According to ML-r2SCAN+rVV10, rhombohedral K2Na6ThTe6 (#148) has an estimated band gap Eg of 2.66 eV.
According to ML-r2SCAN meta-GGA, an amorphous SiO2/HfO2 gate stack with 75% V–25% Zr oxide dipole layer (remark: a learned potential made the glass; this method failed a lab check; the HfO2 is largely crystalline) has a ΔVt of -0.192 V.
According to ML-r2SCAN with HSE06's shift, Se63Ge27Y10 glass (remark: a learned potential made the glass; this method failed a lab check) has an estimated band gap energy by the Tauc method of 1.74 eV.
At the ML-r2SCAN meta-GGA level, CsAsO4·H2O (P-1) shows a clamped-ion dielectric permittivity ε(∞) of 2.40.
According to ML-r2SCAN+rVV10, a neutral hydrogen vacancy in monoclinic C17H13NO4 (#4) (under hydrogen-rich conditions) has a formation enthalpy of 1.83 eV.
According to ML-r2SCAN meta-GGA, monoclinic TaGaSn3W2O12 (#4) has an E_form of -2.10 eV/atom.
According to ML-r2SCAN meta-GGA, the (001) face of tetragonal Pd6Ga5 (#139) has a vacuum work function of 4.43 eV.
At the ML-HSE06 with spin–orbit coupling level, the AlGaAs (12.5% Al)/AlAsP (43.75% P) heterojunction grown on Al0.125Ga0.875As(001) (remark: this method failed a lab check) shows an Ec(AlAs0.5625P0.4375) - Ec(Al0.125Ga0.875As) of -0.19 eV.
At the ML-r2SCAN meta-GGA level, orthorhombic Sr8Zr8TeSe7O48 (#65) shows an effective mass of a hole (m*h) of 3.9 m_e.
At the ML model of the study of adsorption in HSE06+D4 (starting from r2SCAN+rVV10's structures) level, the (100) surface of Mg2Sn2AsP3 (C2) shows an adsorption energy E_ads of CO calculated using HSE06 with the D4 dispersion correction of -0.51 eV.
At the ML-r2SCAN meta-GGA level, the (10-17) face of rhombohedral BaMn4Al9Os3Ru4 (#146) shows a surface energy σ of 1.72 J/m2.
According to ML-r2SCAN meta-GGA, the (10-10) face of hexagonal Ti6FeZn2 (#189) has a vacuum work function of 3.95 eV.
According to ML-r2SCAN meta-GGA, rhombohedral La7YZr6N14 (#148) has an estimated band gap Eg of 0.00 eV.
According to ML-HSE06 hybrid DFT, a sulfur-on-chlorine substitution in tetragonal AuCl (#141) (remark: further charges may be stable) has a (-/0) level relative to the valence band maximum of 1.05 eV.
At the ML-r2SCAN+rVV10 level, Ba(110) on LiTaO3(11−20) (lithium niobate structure) (remark: this method failed a lab check) shows an ideal work of separation of 1.40 J/m2.
At the ML model of a learned potential level, As30Se27Te26Si17 glass shows a density ρ of 4.17 g/cm3.
At the ML-r2SCAN+rVV10 level, Ge36Te29As28Se7 glass (remark: a learned potential made the glass) shows an E_form of 0.06 eV/atom.
According to ML-r2SCAN with HSE06 band edges, a phosphorus vacancy in tetragonal InGaP2 (#122) (optimal growth conditions for forming the defect) (remark: further charges may be stable) has a defect formation energy E^f for a mid-gap Fermi level of 2.14 eV.
At the ML-r2SCAN meta-GGA level, Be12In7BiO16 (P-3m1) shows an estimated band gap Eg of 0.00 eV.
According to ML-r2SCAN+rVV10, a Pd(110) contact to single-layer PdSe2 has a rigid work of separation of 1.90 J/m2.
According to ML-r2SCAN meta-GGA, the (001) surface of SrRh2Si2 (I4/mmm) has a surface energy σ of 1.11 J/m2.
According to ML-r2SCAN+rVV10, a film of hexagonal NbB2(10-11) on rhombohedral SrCN2(01-12) (remark: this method failed a lab check) has an ideal work of separation of 0.84 J/m2.
According to ML-HSE06 with spin–orbit coupling, Hg0.4375Cd0.5625S0.375Se0.625/In0.8125Al0.1875As on AlAs0.25Sb0.75(001) (remark: this method failed a lab check) has an Ec(In0.8125Al0.1875As) - Ec(Hg0.4375Cd0.5625S0.375Se0.625) of 0.42 eV.
At the ML-HSE06 hybrid DFT level, the (110) face of orthorhombic Cu3V2O8 (#64) (from the bulk band edges) shows an ionization energy of 8.46 eV.
According to ML-r2SCAN with HSE06's shift, amorphous Fe60Zn40 oxide (remark: a learned potential made the glass; this method failed a lab check) has an estimated band gap energy by the Tauc method of 3.48 eV.
According to ML-r2SCAN+rVV10, a film of orthorhombic MoO3(100) on hexagonal Co(0001) (remark: this method failed a lab check) has an ideal work of separation of 1.45 J/m2.
At the ML-r2SCAN+rVV10 level, the interface between Rh(111) and Ta-terminated Ta2N(10−11) (remark: this method failed a lab check) shows an ideal work of separation of 5.71 J/m2.
At the ML-r2SCAN meta-GGA level, Co on an InGaAs2(001) substrate shows a specific interface energy γi of 1.79 J/m2.
According to ML-r2SCANh, monoclinic InTaO4 (#14) (remark: without LO-TO splitting) has a highest-frequency Γ mode without LO–TO splitting of 867 1/cm.
According to ML-r2SCAN with HSE06 band edges, Eu on an AlN(0001) substrate (remark: this method failed a lab check) has an electron barrier height of 1.76 eV.
At the ML-r2SCAN+D3 level, Sb32Ge31As25S12 glass (remark: a learned potential made the glass) shows an E_form of 0.02 eV/atom.
At the ML-r2SCAN meta-GGA level, the (110) surface of ZnMn2Ga5 (I4/mmm) shows a r²SCAN adsorption energy of H of -0.04 eV.